Estimates from a network trained on simulations for known or invented materials:

## Na2Nd3Te2Se3 [R3m]
ML-r²SCAN results
remark: 4f levels left out
estimated bandgap energy: 0.00 eV

## (0001)-oriented KO₂Sb surface [P6₃/mmc, #194]
ML-r²SCAN results
VBM depth below vacuum: 3.40 eV

## Cl₆HgTl₄ [P4/mnc, #128]
ML-r2SCAN+rVV10 results
E_f: -1.13 eV/atom

## SrHg(100) on top of yttrium orthovanadate (100)
ML-r2SCAN+rVV10 with HSE06 band edges results
remark: this method failed a lab check
n-type barrier height: 0.27 eV

## CrSb2S6 [C2/m]
ML-r2SCAN+rVV10 results
estimated bandgap energy: 0.00 eV

## (114)-oriented ordered MgTe₀.₂Se₀.₈ surface [I4/mmm, #139]
ML-r²SCAN results
specific surface energy: 0.37 J m⁻²

## Ni(Nb) alloy at 800 K
ML-r²SCAN results
free energy change per solute atom on segregation from the bulk to grain boundaries: -0.60 eV

## AlInO4 [I-4m2]
ML-G0W0 with spin-orbit coupling results
estimated bandgap energy: 4.62 eV

## amorphous Si57In11Se32
ML-r2SCAN+rVV10 results
remark: a learned potential made the glass
E-modulus: 55 GPa

## Al₃Ca₃NbO₁₄Si₂ [P321, #150], Mg substituting for Al (Mg_Al)
ML-HSE06 results
remark: further charges may be stable
E(0/-) - E_VBM: 1.05 eV

## Ag2CdGeTe2Se2 [C2]
ML-G0W0 with spin-orbit coupling results
estimated bandgap energy: 0.68 eV

## Cd [I-43m], dilute Sn solute
ML-r²SCAN results
enthalpy of solution from the pure element: 0.39 eV

## CaGe₂Ni₁₈Ta₆ [P3m1, #156]
ML-r²SCAN results
E_f: -0.29 eV/atom

## Na4UO5 [I4/m], interstitial H
ML-HSE06 results
remark: further charges may be stable
E(+/0) - E_VBM: 2.51 eV

## scandium nitride (100)/germanium monosulfide (001) heterointerface
ML-r2SCAN+rVV10 with HSE06 band edges results
hole barrier from ScN into GeS: -0.24 eV

## a-B₀.₆₉Si₀.₂₃P₀.₀₈
ML-r²SCAN results
remark: a learned potential made the glass
formation energy: 0.11 eV/atom

## AuScSn [F-43m, #216], Mg substituting for Sc (Mg_Sc)
ML-r2SCAN with HSE06 band edges results
remark: further charges may be stable
E(0/-) - E_VBM: 0.02 eV

## AlLa₂₄Mo₂Rh₁₅ [P6₃/mmc, #194]
ML-r²SCAN results
estimated bandgap energy: 0.00 eV

## GdAl23TiGe5O48 [P1]
ML-GW (G0W0 from r2SCAN) results
estimated bandgap energy: 6.09 eV

## a-Nb₀.₆₁Ta₀.₃₁Hf₀.₀₈O₂.₄₆
ML-r²SCAN results
remark: a learned potential made the glass
ε(0): 21.3

## Au₂InOSc₆ [Fm-3m, #225]
ML-r²SCAN results
G-modulus: 58 GPa

## Na10SrSn12 [I-43m], at 300 K
ML-r²SCAN results
monoisotopic lattice thermal conductivity: 0.50 W/mK

## RbS₂SeSiTl [C2/m, #12]
ML-r2SCAN+rVV10 results
hole effective mass m_p*: 1.19 m0

## AsPd₅Sc [P4/mmm, #123]
ML-r²SCAN results
room-temperature resistivity: 16.9 uOhm cm

## O₅Sr₃Zn₂ [Ccce, #68]
ML-HSE06 results
estimated bandgap energy: 3.26 eV

## yttrium monosulfide/F-terminated diamond(110) metal-semiconductor junction
ML-r2SCAN with HSE06 band edges results
remark: this method failed a lab check
n-type barrier height: 0.82 eV

## R-3m RbPrSe2(0001) on P-1 HfZrO4(001) [baddeleyite (001)]
ML-r2SCAN+rVV10 with HSE06 band edges results
remark: 4f levels left out
hole barrier from RbPrSe₂ into HfZrO₄: 4.92 eV

## P213 CoSi(110) on P63/mmc MoS2(0001), fit 2
ML-r2SCAN+rVV10 with HSE06 band edges results
remark: this method failed a lab check
n-type barrier height: 0.63 eV

## (211)-oriented Ag₂CaEu₂ surface [P4/mbm, #127]
ML-r²SCAN results
vacuum work function: 2.84 eV

## AuInSe₂SrTe [Cmcm, #63], N substituting for Te (N_Te)
ML-DD-RSH-CAM results
remark: further charges may be stable
E(0/-) - E_VBM: 0.13 eV

## a-Ba₀.₅₂Zr₀.₄₈O₁.₄₈
ML-r2SCAN+rVV10 results
remark: a learned potential made the glass
mass density ρ_m: 5.28 g cm⁻³

## V₃Pd/InGaP₂(001) metal-semiconductor junction
ML-r2SCAN with HSE06 band edges results
remark: this method failed a lab check
n-type barrier height: 0.82 eV